| crystal | symmetry | functional | result |
|---|---|---|---|
| CoTiSe | R3m | ML-r2SCAN+rVV10 | Drude plasma energy ħΩ_p 0.84 eV |
| LiNi4S8 | F-43m | ML-r2SCAN meta-GGA | plasma energy ħω_p (r2SCAN) 2.01 eV |